Surrogate-model predictions for known or invented materials:

Cd3Eu2P2Br2F2 (space group P4/mmm)
functional: ML-r2SCAN+rVV10
Drude plasma energy ħΩ_p: 0.66 eV

IrCo3Fe (space group P21/m)
functional: ML-r2SCAN
Drude plasma energy ħΩ_p: 4.77 eV

GaPd3Mg3 (space group R-3m)
functional: ML-r2SCAN
Drude plasma energy ħΩ_p: 5.65 eV

AuAg2Y5 (space group I4/mcm)
functional: ML-r2SCAN
Drude plasma energy ħΩ_p: 2.11 eV